Properties predicted by machine learning (not simulated directly)

When P63/mmc molybdenum diselenide (0001) grown on R-3m SrZrN2(10-14) is calculated with ML-r2SCAN+rVV10 with HSE06 band edges, the CBO (MoSe2 − SrZrN2) is -0.47 eV.